Q: What does ML-r2SCAN+rVV10 give for Fdd2 Sr3P4(110) on P21/m TiS3(001), fit 3 (remark: this method failed a lab check)?
A: The work of separation is 0.66 J/m².

Task: estimate the ML-r²SCAN result for monoclinic Y4ZnPSe2 in No. 10.
Answer: plasma frequency 2.74 eV

Q: What does ML-r²SCAN give for Sn on Si's site in SiO2 in P3221 (remark: further charges may be stable)?
A: The transition level above valence band (0/-1) is 6.27 eV.

Q: What does ML-r²SCAN give for CuTe on GaN(10-10)?
A: The interface energy is 1.57 J/m².

Task: estimate the ML-r²SCAN result for monoclinic Mg2Cd3TeS4 in No. 8 (remark: without LO-TO splitting).
Answer: highest zone-center phonon frequency 349 cm-1

Q: What does ML-r2SCAN+rVV10 give for hexagonal Sr3CaN2I2 in No. 194?
A: The hole mass is 10.5 m_e.

Task: estimate the ML-HSE06 + SOC result for the junction between InGaAs (81.25% In) and In0.4375Al0.5625P0.625Sb0.375 on a (001) In0.75Al0.25As substrate (remark: this method failed a lab check).
Answer: electron barrier from the first layer into the second 1.01 eV

Q: What does ML-HSE06 give for orthorhombic YAl2N3 in No. 36?
A: The estimated band gap is 3.55 eV.